# Approximate values from a learned model for materials that may not exist (not simulated directly)

We ran ML-DFT-HSE06 on the monoclinic Cr1 P1 Se4 (31-1) surface (C2/m, no. 12) (from the bulk band edges) and found that its ionization energy is 5.9 eV.
When the monoclinic Ba1 O6 P1 V1 (11-1) surface (P21/c, no. 14) (from the bulk band edges) is calculated with ML-DFT-HSE06, the ionization energy is 8.2 eV.
We ran ML-DFT-HSE06 on the monoclinic Cu1 Nb1 O5 Ti1 (001) surface (P21, no. 4) (from the bulk band edges) and found that its ionization energy is 6.8 eV.
We ran ML-DFT-r2SCAN on the rhombohedral Br1 N1 Sr2 (0001) surface (R-3m, no. 166) (from the bulk band edges) and found that its ionization energy is 5.4 eV.